Neural-network predictions for real and hypothetical materials (not calculations):

Ba₁₃Y₃Pt₆Rh₃O₃₄ in R3̄c, temperature: 300 K
functional: ML-r²SCAN
four phonon percent of heat carrying phonons scattering: 6

Ba₂P₇ (barium phosphide) in C2/m
functional: ML-r²SCAN shifted to the HSE06 gap
efficiency of an ideal solar cell 0.5 μm thick by direct absorption: 21 %

MgNiCuIn5 in Imm2
functional: ML-r²SCAN
density: 7.3 g/cm³

RbCa₂Cl₅ (rubidium calcium chloride) in I4/mcm
functional: ML-r²SCAN+rVV10
predicted least direct gap: 5.7 eV